Neural-network predictions for materials that may not exist:

With ML-r²SCAN, we obtain for a V_C^0 center in LaCoC2 in Cc, no. 9 (carbon-rich environment) a formation energy of the unrelaxed defect of 2.4 eV. Calculations on a neutral Co vacancy in CoRu4Ir in Amm2 (Co-rich) with ML-r²SCAN yield a formation energy of the unrelaxed defect of 2.1 eV. Calculations on a V_O^0 center in strontium selenite in P-1, no. 2 (oxygen-rich environment) with ML-r²SCAN yield a formation energy of the unrelaxed defect of 3.1 eV. Calculations on a V_Ni^0 center in nickel disilicide in P6/mmm, no. 191 (nickel-rich environment) with ML-r²SCAN yield a formation energy of the unrelaxed defect of 2.2 eV. With ML-r²SCAN, we obtain for a V_Lu^0 center in Gd3LuHg2B8O20 in P1, no. 1 (lutetium-rich environment) a formation energy of the unrelaxed defect of 17 eV. With ML-r²SCAN, we obtain for a neutral O vacancy in Cu3SnO4 in C2/m (O-rich) a formation energy of the unrelaxed defect of 3.8 eV. With ML-r²SCAN, we obtain for a V_N^0 center in Zn3GaN3 in P-6m2, no. 187 (nitrogen-rich environment) a formation energy of the unrelaxed defect of 1.4 eV. With ML-r²SCAN, we obtain for a V_Ga^0 center in Ti3GaN2 in P6_3/mmc, no. 194 (gallium-rich environment) a formation energy of the unrelaxed defect of 2.9 eV. Calculations on a neutral In vacancy in SrPtIn2 in Cmcm (In-rich) with ML-r²SCAN yield a formation energy of the unrelaxed defect of 1.9 eV. Calculations on a neutral Se vacancy in Ag3BiSe4 in I-42m (Se-rich) with ML-r²SCAN yield a formation energy of the unrelaxed defect of 1.1 eV. With ML-r2SCAN+rVV10, we obtain for a V_In^0 center in Ra3In2As4 in C2/c, no. 15 (indium-rich environment) a formation energy of the unrelaxed defect of 3.8 eV. Calculations on a neutral O vacancy in LaBiHf2O7 in Imma (O-rich) with ML-r²SCAN yield a formation energy of the unrelaxed defect of 5 eV. With ML-r²SCAN, we obtain for a V_Ba^0 center in Ba3Tm2Cu2HfO10 in C2/m, no. 12 (barium-rich environment) a formation energy of the unrelaxed defect of 9 eV. With ML-r²SCAN, we obtain for a V_O^0 center in RaIn2O4 in P2_1/c, no. 14 (oxygen-rich environment) a formation energy of the unrelaxed defect of 4.2 eV. With ML-r²SCAN, we obtain for a V_Pd^0 center in Sr2PdPt in P2_1/m, no. 11 (palladium-rich environment) a formation energy of the unrelaxed defect of 1.2 eV. With ML-r²SCAN, we obtain for a neutral Ni vacancy in V3Cu5Ni7Pt3 in P2 (Ni-rich) a formation energy of the unrelaxed defect of 1.4 eV. Calculations on a neutral Ca vacancy in Mg3CaSi2 in Ibam (Ca-rich) with ML-r²SCAN yield a formation energy of the unrelaxed defect of 2.8 eV. Calculations on a V_Mn^0 center in MnFe3B4 in Pm, no. 6 (manganese-rich environment) with ML-r²SCAN yield a formation energy of the unrelaxed defect of 2.4 eV. Calculations on a V_O^0 center in Mg3Ti2O7 in I4/mmm, no. 139 (oxygen-rich environment) with ML-r²SCAN yield a formation energy of the unrelaxed defect of 6 eV. Calculations on a V_Ir^0 center in LaInCuTe5Ir in Ibam, no. 72 (iridium-rich environment) with ML-r2SCAN+rVV10 yield a formation energy of the unrelaxed defect of 1.8 eV. Calculations on a V_Ge^0 center in In4GeO8 in C2/m, no. 12 (germanium-rich environment) with ML-r²SCAN yield a formation energy of the unrelaxed defect of 13 eV. With ML-r²SCAN, we obtain for a neutral In vacancy in FrIn5S8 in C2/m (In-rich) a formation energy of the unrelaxed defect of 6 eV. Calculations on a V_Cd^0 center in Cd3Sr2S2 in R-3m, no. 166 (cadmium-rich environment) with ML-r²SCAN yield a formation energy of the unrelaxed defect of 0.7 eV. Calculations on a v_Nb^0 center in Ti2V3Nb in P6_3/mmc, no. 194 (niobium-rich environment) with ML-r²SCAN yield a formation energy of the unrelaxed defect of 3.7 eV.